compound & method & remark & Schottky barrier Φ_n [eV] \\
\hline
ErBi contact on H-terminated diamond(001) & ML-r2SCAN with HSE06 band edges & this method failed a lab check; 4f levels left out & 4.22 \\
AuSn on H-terminated diamond(110) & ML-r2SCAN with HSE06 band edges & this method failed a lab check & 4.91 \\
W₂B contact on Ge(001) & ML-r2SCAN with HSE06 band edges & this method failed a lab check & 0.56 \\
RhSn₂ contact on Ge(111) & ML-r2SCAN with HSE06 band edges & this method failed a lab check & 0.67 \\
BeCo on InGaAs2(110) & ML-r2SCAN with HSE06 band edges & this method failed a lab check & -0.20 \\
YNi contact on Si(001), with Er segregated at the interface & ML-r2SCAN with HSE06 band edges & this method failed a lab check; 4f levels left out & 0.24 \\
MgAu contact on GaSb(110) & ML-r2SCAN with HSE06 band edges & this method failed a lab check & 0.40 \\
Nb₅Sb₄ contact on AlN(0001) & ML-r2SCAN with HSE06 band edges & this method failed a lab check & 2.10 \\
Nb2AlC on β-Ga2O3(100) & ML-r2SCAN with HSE06 band edges & this method failed a lab check & 0.15 \\
Zr₅Te₄ contact on Si(111), with Ge segregated at the interface & ML-r2SCAN with HSE06 band edges & this method failed a lab check & 0.39 \\
NiZn contact on α-Ga₂O₃(0001) & ML-r2SCAN with HSE06 band edges & this method failed a lab check & 1.02 \\
TiB₂ contact on c-BN(001) & ML-r2SCAN with HSE06 band edges & this method failed a lab check & 2.59 \\
Sc3In on CdS(000-1) & ML-r2SCAN with HSE06 band edges & this method failed a lab check & 0.04 \\
CuGa₂ contact on c-BN(001) & ML-r2SCAN with HSE06 band edges & this method failed a lab check & 3.14 \\
La2Ni3 on AlGaN2(000-1) & ML-r2SCAN with HSE06 band edges & this method failed a lab check & 2.09 \\
Hf₅Ge₃ contact on CdSe(0001) & ML-r2SCAN with HSE06 band edges & this method failed a lab check & -0.56 \\
Ni₃Sn₄ contact on AlSb(001) & ML-r2SCAN with HSE06 band edges & this method failed a lab check & 0.98 \\
AuSb2 on diamond(110) & ML-r2SCAN with HSE06 band edges & this method failed a lab check & 4.04 \\
ZrGa₂ contact on AlN(0001̄) & ML-r2SCAN with HSE06 band edges & this method failed a lab check & 2.39 \\
NiSi on 3C-SiC(001) & ML-r2SCAN with HSE06 band edges & this method failed a lab check & 0.53 \\
ZrOs on Cd2SeTe(001) & ML-r2SCAN with HSE06 band edges & this method failed a lab check & -0.04 \\
Pt₅Ga₃ contact on 4H-SiC(0001̄) & ML-r2SCAN with HSE06 band edges & this method failed a lab check & 1.08 \\
ErAs contact on 4H-SiC(0001) & ML-r2SCAN with HSE06 band edges & this method failed a lab check; 4f levels left out & 1.68 \\
YPt3 on AlN(0001) & ML-r2SCAN with HSE06 band edges & this method failed a lab check & 2.98 \\
Lu₅Si₃ contact on Ge(110) & ML-r2SCAN with HSE06 band edges & this method failed a lab check & 0.47 \\
Ta5Si3 on InGaP2(001) & ML-r2SCAN with HSE06 band edges & this method failed a lab check & 0.80 \\
MoP on Si(111) & ML-r2SCAN with HSE06 band edges & this method failed a lab check & 0.46 \\
Ni3Ga on ZnS(001) & ML-r2SCAN with HSE06 band edges & this method failed a lab check & 1.37 \\
BaSi₆ contact on H-terminated diamond(110) & ML-r2SCAN with HSE06 band edges & this method failed a lab check & 4.16 \\
W5Si3 on Si(110), with segregated Ga & ML-r2SCAN with HSE06 band edges & this method failed a lab check & 0.57 \\
ScIr contact on InAs(001) & ML-r2SCAN with HSE06 band edges & this method failed a lab check & -0.55 \\
PtIn₂ contact on Ge(111) & ML-r2SCAN with HSE06 band edges & this method failed a lab check & 0.71 \\